crystal  symmetry  case  method  remark  result
Ba$_2$Bi$_3$Na$_3$Sr  Amm2  -  ML-r²SCAN+rVV10  -  effective mass of electrons 0.16 mₑ
ZrSiS/monolayer SnSe$_2$ junction  -  -  ML-r²SCAN+rVV10  -  energy per unit area to separate the interface into unrelaxed slabs 0.3 J m⁻²
Ag$_4$Co$_4$Th$_3$  I-43m  -  ML-r2SCAN  -  rigidity modulus 34 GPa
C$_6$H$_8$N$_2$O$_4$  P2$_1$/c  -  ML-r²SCAN+rVV10  -  E$_{form}$ -0.5 eV per atom
Ca$_3$La$_2$N$_4$  Pnnm  Ca vacancy, in the growth that favours it most  ML-r²SCAN with HSE06 band edges  further charges may be stable  formation energy with the Fermi level at midgap 2.8 eV
non-crystalline Se$_{51}$Ga$_{22}$Si$_{19}$Ge$_8$  -  -  ML-r²SCAN+D3  a learned potential made the glass  formation energy -0.3 eV per atom
Sr2InGa3  P4/mmm  -  ML-r2SCAN  -  B$_0$ 40 GPa
AsPdSc  F-43m  Sc diffusing interstitially, path: the easiest  ML-r²SCAN on a learned potential's paths  -  barrier height for migration 1.7 eV
ThMn7SiS11  F-43m  neutral S vacancy, S-rich  ML-r2SCAN  -  formation energy 3.0 eV
CsKNa6Ca8F24  P-1  -  ML-HSE06  -  estimated band gap 8.5 eV
(102)-oriented Co$_4$Mn$_3$Pt$_4$Sc$_5$ surface  I4/mcm  -  ML-r2SCAN  -  E$_{vac}$ − E$_F$ 3.8 eV
Ca2SnGe2  P4/mbm  (110) surface  ML-r2SCAN  -  surface energy γ 0.7 J m⁻²
CrB(010)/Te(10-10) interface  -  -  ML-r²SCAN+rVV10 with HSE06 band edges  this method failed a lab check  φ$_{Bn}$ 0.2 eV
(10-10)-oriented Ga$_5$HO$_8$ surface  P6$_3$mc  from the bulk band edges  ML-HSE06  -  ionization energy 8.7 eV
monolayer α-In2Se3 (tetrahedral In down) on PdMg2  -  -  ML-r²SCAN+rVV10 with HSE06 band edges  this method failed a lab check  φ$_{Bn}$ 0.1 eV
BaCs$_5$Pd$_9$Se$_{12}$  Fmm2  -  ML-r2SCAN  -  B$_0$ 21 GPa